Task: estimate the ML-r²SCAN result for a Fe1 Mo3 S8(0001) slab [P3m1].
Answer: work function 5.70 eV

Q: What does ML-r²SCAN give for a C3 Co2 Pu4(10-1) slab [P2/m]?
A: The work function is 2.75 eV.

Q: What does ML-r2SCAN+rVV10 give for the (100) surface of La9Sb5O5 [P4/n]?
A: The work function is 2.55 eV.

Task: estimate the ML-r²SCAN result for an O1 Y2 Zr1(101) slab [Cmcm].
Answer: work function 3.18 eV

Task: estimate the ML-r²SCAN result for an Al2 Ca1(21-31) slab [P6/mmm].
Answer: work function 3.41 eV

Task: estimate the ML-r²SCAN result for a Eu4 Sn2 Zn1(010) slab [P21/m].
Answer: work function 2.60 eV

Q: What does ML-GGA-PBEsol give for a C1 N1 Ti4(102) slab [I4/mmm]?
A: The work function is 3.49 eV.

Q: What does ML-r²SCAN give for the (10-10) surface of TaTi2N3 [P63/mmc]?
A: The work function is 3.58 eV.

Q: What does ML-r²SCAN give for a Fe1 Hf4 Ni1(310) slab [I422]?
A: The work function is 3.82 eV.

Task: estimate the ML-r²SCAN result for a B7 Mn1 Y3(001) slab [Cmcm].
Answer: work function 3.17 eV

Q: What does ML-LDA give for the (211) surface of ZrIn [Pm-3m]?
A: The work function is 4.08 eV.

Q: What does ML-r²SCAN give for a Hf1 Ni1 Si2(001) slab [P4/nmm]?
A: The work function is 4.81 eV.

Q: What does ML-r²SCAN give for an Au1 Sc3 Sn3(20-1) slab [C2/m]?
A: The work function is 3.60 eV.

Task: estimate the ML-GGA-PBEsol result for the (221) surface of Zn3Ag [Pm-3m].
Answer: work function 4.38 eV

Q: What does ML-r2SCAN+rVV10 give for an Al1 Bi1 S2(001) slab [C2/m]?
A: The work function is 4.53 eV.

Q: What does ML-r²SCAN give for an Au5 Ba3 La2(001) slab [P-4m2]?
A: The work function is 2.13 eV.